ML-r²SCAN gives Sr4Al3Ga3Si8 in R-3m a plasma frequency of 1.9 eV.

ML-r²SCAN predicts that LaSc2Sn2AsRu in I4/mmm has a plasma frequency of 2.8 eV.

ML-r²SCAN gives Sc5Ga2Si in I4/mcm a plasma frequency of 1.9 eV.

ML-r²SCAN gives Sc5AlIn18Ga21Co4 in I4/mmm a plasma frequency of 3.1 eV.